Rough figures, taken from calculations and perturbed at random

Crystal  Symmetry  Case  Functional  Remark  Result
bixbyite Sc2O3  -  single Si atom replacing Sc directly beside one Si atom in place of a host Sc atom  approximate HSE06  -  complex binding energy, Si_Sc(-1) + Si_Sc(+1) → Si_Sc–Si_Sc(0) 0.78 eV
zinc-blende CdTe  -  first-neighbour pair formed by an empty Cd lattice site and I occupying one Te site  approximate HSE06  -  neutral binding energy 1.53 eV
β-Si3N4  -  interstitial O with the H_i defect as its nearest neighbour  approximate HSE06  the host may rearrange around H_i–O_i(-1); the host may rearrange around O_i(-2)  energy released by the reaction H_i(+1) + O_i(-2) → H_i–O_i(-1) 2.98 eV
WC-type TaN  -  vacancy-assisted Mo on Ta sites (with V_Ta)  approximate r2SCAN  -  activation energy for migration (within the (0 0 1) plane) 3.76 eV
HfSiO4  I41/amd  Mn(i) in the 0 charge state, zircon-type, unpaired electrons: 3  approximate r2SCAN  -  kinetic barrier to long-range diffusion (along [0 0 1]) 0.14 eV
SiC  P63mc  O migration by the interstitial mechanism, 4H, charge -2  approximate HSE06  -  energy barrier for diffusion (excluding formation) (within the (0 0 1) plane) 3.16 eV
α-quartz SiO2  -  V_O-H_i complex  approximate HSE06  v_O–H_i(+3) is lower with its parts further apart; v_O–H_i(+3) may not be converged  energy released by the reaction v_O(+2) + H_i(+1) → v_O–H_i(+3) -1.42 eV
InGaZnO4  P2/m  Si-on-Ga substitution in the first coordination shell of the O_i defect, an ordered alloy  approximate HSE06  -  ε(+1/-1) − E_V 3.08 eV